Rough figures, taken from calculations and perturbed at random.

The value we adopt for the approximate DFT (r2SCAN) energy change on moving the impurity from the interior of GaAs to the interior of In₀.₂₅Ga₀.₇₅As of Sb replacing As at the interface between In₀.₂₅Ga₀.₇₅As and the GaAs(001) substrate (1.56×10¹⁴ per cm²) is about 0.1 eV.
Here the transfer energy from bulk Si to bulk Ge for Na as an interstitial at the interface of Ge on Si(110) (1.59×10¹⁴ per cm²) is given by approximate DFT (r2SCAN) as -0.24 eV.
This section concerns Br as an interstitial at the interface of Si0.5Ge0.5 on Si(111) (1.95×10¹⁴ per cm²) (remark: another sort of site lies lower; the alloy is an ordered stand-in), whose site energy inside Si₀.₅Ge₀.₅ with respect to that inside Si in approximate hybrid DFT (HSE06) is -0.3 eV.
Using approximate DFT (r2SCAN), we find that the site energy inside Si₀.₅Ge₀.₅ with respect to that inside Ge for Se substituting for Ge or Si at the interface between Si₀.₅Ge₀.₅ and the Ge(001) substrate (1.55×10¹⁴ per cm²) (remark: the alloy is an ordered stand-in) is about -0.28 eV.
Using approximate hybrid DFT (HSE06), we find that the energy of transfer from bulk Si₀.₂₅Ge₀.₇₅ to bulk germanium for the Ge/Si₀.₂₅Ge₀.₇₅(001) heterojunction with O incorporated interstitially at the interface (1.59×10¹⁴ per cm²) (remark: the alloy is an ordered stand-in) is about 1.93 eV.
Going by approximate hybrid DFT (HSE06), the energy change on moving the impurity from the interior of In₀.₅Ga₀.₅As to the interior of In₀.₅Al₀.₅As for O replacing As at the interface between In₀.₅Al₀.₅As and the In₀.₅Ga₀.₅As(001) substrate (1.44×10¹⁴ per cm²) should be about -0.9 eV.
We report the approximate DFT (r2SCAN) site energy inside Si₀.₅Ge₀.₅ with respect to that inside Si for Be replacing Ge or Si at the interface between Si₀.₅Ge₀.₅ and the Si(111) substrate (1.95×10¹⁴ per cm²) (remark: the alloy is an ordered stand-in) as about -0.66 eV.
The energy change on moving the impurity from the interior of GaAs to the interior of Al₀.₂₅Ga₀.₇₅As that approximate DFT (r2SCAN) assigns to Cd_Al or Cd_Ga at the Al₀.₂₅Ga₀.₇₅As/GaAs(001) interface (1.56×10¹⁴ per cm²) is 0.0 eV.
Note on an interstitial F atom at the Si₀.₅Ge₀.₅-on-Si(001) interface (1.69×10¹⁴ per cm²) (remark: the alloy is an ordered stand-in): site energy inside Si₀.₅Ge₀.₅ with respect to that inside Si with approximate hybrid DFT (HSE06) is about 0.03 eV.
For a system consisting of Si in place of Al or Ga at the interface of Al0.5Ga0.5As on GaAs(001) (1.56×10¹⁴ per cm²), the approximate DFT (r2SCAN) energy change on moving the impurity from the interior of GaAs to the interior of Al₀.₅Ga₀.₅As is about 0.04 eV.
In approximate hybrid DFT (HSE06), the energy change on moving the impurity from the interior of GaAs to the interior of In₀.₂₅Ga₀.₇₅As associated with Fe_Ga or Fe_In at the In₀.₂₅Ga₀.₇₅As/GaAs(001) interface (1.56×10¹⁴ per cm²) is about -0.11 eV.
Density functional theory with approximate DFT (r2SCAN) puts the site energy inside Si₀.₅Ge₀.₅ with respect to that inside Si for As in place of Ge or Si at the interface of Si0.5Ge0.5 on Si(110) (1.19×10¹⁴ per cm²) (remark: the alloy is an ordered stand-in) at about -0.06 eV.
Our approximate hybrid DFT (HSE06) estimate of the energy change on moving the impurity from the interior of InP to the interior of In₀.₅Al₀.₅As for Cu as an interstitial at the interface of In0.5Al0.5As on InP(001) (1.43×10¹⁴ per cm²) is -0.07 eV.
Note that the approximate DFT (r2SCAN) site energy inside Si₀.₅Ge₀.₅ with respect to that inside Si for Al replacing Ge or Si at the interface between Si₀.₅Ge₀.₅ and the Si(110) substrate (1.19×10¹⁴ per cm²) (remark: the alloy is an ordered stand-in) is -0.27 eV.
The table lists the approximate DFT (r2SCAN) site energy inside Si₀.₅Ge₀.₅ with respect to that inside Si for Be replacing Ge or Si at the interface between Si₀.₅Ge₀.₅ and the Si(110) substrate (1.19×10¹⁴ per cm²) (remark: the alloy is an ordered stand-in) as about -0.62 eV.
Next is Bi replacing As at the interface between In₀.₅Al₀.₅As and the In₀.₅Ga₀.₅As(001) substrate (1.44×10¹⁴ per cm²), where approximate hybrid DFT (HSE06) puts the energy change on moving the impurity from the interior of In₀.₅Ga₀.₅As to the interior of In₀.₅Al₀.₅As at about 0.2 eV.
